These calculated values have been blurred a little, so none is exact

According to approximate HSE06, Sc substituting for Hf paired with the Ca_Hf substitutional defect at nearest-neighbour distance in baddeleyite-type HfO2 (remark: the host may rearrange around Ca_Hf–Sc_Hf(0); the host may rearrange around Ca_Hf(0)) has a binding energy in the neutral charge state of 0.8 eV.